Estimates for ideal, clean interfaces

Crystal, Theory, Remark, Result
CoAl(110) bonded to V-terminated V₂AlC(0001) (211 MAX type), ML-predicted r²SCAN+rVV10, "this method has passed no lab check, and failed one on pairs that react", work of interfacial separation per unit area 4.88 J/m²
Cmcm NiB(110) on P-3m1 Nd2O2S(0001), ML-predicted r²SCAN+rVV10, this method failed a lab check: work of separation, interface separation energy 1.36 J/m²
orthorhombic Y₃Ge₅(001)/B2 SmRh(110), ML-predicted r²SCAN+rVV10, -, interface separation energy 2.52 J/m²
hexagonal FeSn(0001)/hexagonal Ti(0001), ML-predicted r²SCAN+rVV10, -, interface separation energy 4.31 J/m²
P4/mbm Hf3Si2(110) on Fm-3m Al(100), ML-predicted r²SCAN+rVV10, -, interface separation energy 3.6 J/m²
P6322 Ni3N(10-11) on P21/m MoTe2(001), ML-predicted r²SCAN+rVV10, -, interface separation energy 1.84 J/m²
tetragonal Ti₄O₅(100)/antifluorite K₂S(111), ML-predicted r²SCAN+rVV10, this method failed a lab check: work of separation, interface separation energy 0.54 J/m²
cubic LuNiSb(110)/B3 AlSb(110), ML-predicted r²SCAN+rVV10, -, interface separation energy 2 J/m²